compound; functional; remark; E_c − E_F at the interface [eV]
Er5Ga3–O-terminated diamond(001) interface; ML-r2SCAN with HSE06 band edges; "this method failed a lab check; 4f levels left out"; 3.69
AuCu3–4H-SiC(000-1) interface; ML-r2SCAN with HSE06 band edges; this method failed a lab check; 1.39
NiSi2–diamond(001) interface; ML-r2SCAN with HSE06 band edges; this method failed a lab check; 4.56
YPt2–SiGe(110) interface; ML-r2SCAN with HSE06 band edges; this method failed a lab check; 0.70
Lu–Si(111) interface; ML-r2SCAN with HSE06 band edges; this method failed a lab check; 0.20
YGa6–diamond(110) interface; ML-r2SCAN with HSE06 band edges; this method failed a lab check; 4.32
LaZn5–SiGe(110) interface; ML-r2SCAN with HSE06 band edges; this method failed a lab check; 0.64
NiSb–Si(001) interface; ML-r2SCAN with HSE06 band edges; this method failed a lab check; 0.58